# Values estimated by a neural network for known or invented materials (not first-principles results)

[ML-DFT (r2SCAN)] TlCu3S2 (Pbcn), (110) slab: ionization energy = 4.42 eV
[ML-DFT (r2SCAN)] LiInS2 (Pnma), (100) surface: ionization energy = 6.43 eV
[ML-r2SCAN+U+rVV10] ZrTi2O5 (Cmcm), (001) surface: ionization energy = 3.97 eV
[ML-DFT (r2SCAN)] KYGeS4 (P21), (001) surface: ionization energy = 4.43 eV
[ML-DFT (r2SCAN)] FrGa(SeO4)2 (C2/m), (20-1) slab: ionization energy = 7.46 eV
[ML-r2SCAN+rVV10] In2Al7Te9 (C2/m), (001) slab: ionization energy = 4.99 eV
[ML-DFT (r2SCAN)] Tl2Sb2SeO3 (Pmm2), (001) slab: ionization energy = 4.56 eV
[ML-DFT (r2SCAN)] Ba2Ca2P2S (I4/mmm), (101) surface: ionization energy = 2.87 eV
[ML-DFT (r2SCAN)] MgGa2N2 (R-3m), (01-18) slab: ionization energy = 3.96 eV
[ML-DFT (r2SCAN)] Na4Zn7Sn6Sb10 (R3c), (11-20) slab: ionization energy = 4.25 eV
[ML-r2SCAN+rVV10] BaIn2O4 (R-3), (01-15) slab: ionization energy = 5.03 eV
[ML-DFT (r2SCAN)] AgZnGaSe3 (C2221), (041) surface: ionization energy = 5.84 eV
[ML-r2SCAN+rVV10] GaInP2 (P-4m2), (112) slab: ionization energy = 5.46 eV
[ML-DFT (r2SCAN)] EuNiAtO6 (P312), (021) slab: ionization energy = 6.20 eV
[ML-DFT (r2SCAN)] MgIn4O7 (C2), (201) slab: ionization energy = 6.26 eV
[ML-DFT (r2SCAN)] CsGeF3 (Pna21), (010) slab: ionization energy = 5.93 eV
[ML-r2SCAN+rVV10] Na2Te (P-3m1), (01-13) surface: ionization energy = 4.32 eV
[ML-DFT (r2SCAN)] MgScHfN3 (Cmcm), (001) slab: ionization energy = 4.32 eV
[ML-r2SCAN+rVV10] Be2ZnHg2Te5 (P63/m), (0001) surface: ionization energy = 5.23 eV
[ML-r2SCAN+rVV10] BaMgTe2 (Pnma), (101) slab: ionization energy = 4.71 eV
[ML-r2SCAN+rVV10] Ba10Se3S2F10 (P1), (010) slab: ionization energy = 3.91 eV
[ML-DFT (r2SCAN)] Ga2CrO5 (Pnma), (210) slab: ionization energy = 6.20 eV
[ML-DFT (r2SCAN)] BaAuScSe2S (Cmcm), (001) slab: ionization energy = 4.67 eV
[ML-r2SCAN+rVV10] NaBiTe2 (R-3m), (01-15) surface: ionization energy = 5.01 eV